Estimated by a model fitted to DFT

| Formula | Symmetry | Case | Functional | Migration barrier [eV] |
|---|---|---|---|---|
| monoclinic zirconium dioxide | P2_1/c, #14 | interstitial Hf diffusion, net charge 0 | ML-r²SCAN | 2.44 |
| fluorite-type calcium fluoride | Fm-3m, #225 | interstitial Ta diffusion, doubly positive | ML-r²SCAN | 2.32 |
| anatase titanium dioxide | I4_1/amd, #141 | interstitial Ge diffusion, doubly positive | surrogate r²SCAN | 0.99 |
| La2O3 | P-3m1 | As migration by the vacancy mechanism, hexagonal, on O's site, paired with a vacancy of O, charge -1 | ML-estimated r²SCAN | 2.86 |
| aluminum nitride | - | migration of the Se_N–V_N pair, doubly positive | ML-r²SCAN | 4.82 |
| SiC | F-43m | W migration by the vacancy mechanism, 3C, on Si's site, paired with a vacancy of Si, charge 0 | ML-predicted HSE | 5.29 |
| GaSb | F-43m | S migration by the interstitial mechanism, zinc-blende, charge 0 | surrogate r²SCAN | 0.83 |
| NiSi | Pnma | W migration by the vacancy mechanism, orthorhombic, on Si's site, paired with a vacancy of Si | estimated r²SCAN | 1.86 |
| Ir | Fm-3m | Nb migration by the vacancy mechanism, fcc, on Ir's site, paired with a vacancy of Ir | ML-r²SCAN | 2.51 |
| bulk 2H-tungsten diselenide | P6_3/mmc, #194 | interstitial Mo diffusion, singly positive | ML-HSE | 1.52 |
| GaP | F-43m | Sn migration by the interstitial mechanism, zinc-blende, charge 0 | estimated HSE | 0.89 |
| zinc oxide | - | migration of the Ge_Zn–V_Zn pair, doubly negative | ML-estimated r²SCAN | 1.49 |
| ordered crystalline IGZO | P2/m, #10 | interstitial Mn diffusion, singly positive | ML-r²SCAN | 0.52 |
| Si | Fd-3m | Ag migration by the vacancy mechanism, diamond-cubic, on Si's site, paired with a vacancy of Si, charge +1 | surrogate HSE | 1.54 |
| BAs | F-43m | Bi migration by the interstitial mechanism, zinc-blende, charge -1 | ML-HSE | 1.7 |
| rhombohedral LAO | R-3c, #167 | interstitial In diffusion, singly positive | ML-predicted r²SCAN | 1.09 |
| polar orthorhombic hafnia | Pca2_1, #29 | interstitial Au diffusion, singly positive | ML-predicted r²SCAN | 1.28 |
| C54 titanium disilicide | Fddd, #70 | migration of the Pd_Si–V_Si pair | ML-r²SCAN | 1.27 |
| orthorhombic disilicon dinitride oxide | Cmc2_1, #36 | interstitial Se diffusion, doubly negative | surrogate HSE | 0.85 |
| HfSiO4 | I41/amd | Te migration by the interstitial mechanism, zircon-type, charge +2 | ML-predicted r²SCAN | 1.15 |
| orthorhombic yttrium fluoride | Pnma, #62 | interstitial Be diffusion, doubly positive | ML-HSE | 1.09 |
| β-silicon nitride | P6_3/m, #176 | migration of the I_N–V_N pair, triply positive | ML-estimated r²SCAN | 4.75 |
| bixbyite scandia | Ia-3, #206 | migration of the S_O–V_O pair, doubly positive | ML-estimated HSE | 1.77 |
| zinc telluride | - | interstitial N diffusion, singly positive | ML-predicted r²SCAN | 0.76 |
| magnesium oxide | - | migration of the P_O–V_O pair, singly negative | ML-predicted r²SCAN | 4.78 |
| Ga2O3 | C2/m | P migration by the interstitial mechanism, β-phase, charge -1 | ML-r²SCAN | 0.99 |
| TiC | Fm-3m | Mg migration by the vacancy mechanism, rock-salt, on C's site, paired with a vacancy of C | surrogate r²SCAN | 4.49 |
| gallium arsenide | - | interstitial Cu diffusion, net charge 0 | ML-predicted HSE | 0.29 |
| garnet YAG | Ia-3d, #230 | interstitial vanadium diffusion, doubly positive | estimated HSE | 1.08 |
| tetragonal STO | I4/mcm, #140 | interstitial Te diffusion, doubly positive | estimated HSE | 1.47 |
| InGaAs2 | P-4m2 | Sn migration by the interstitial mechanism, ordered zinc-blende, charge 0 | surrogate r²SCAN | 0.55 |
| rutile germania | P4_2/mnm, #136 | interstitial Pd diffusion, singly positive | ML-r²SCAN | 0.44 |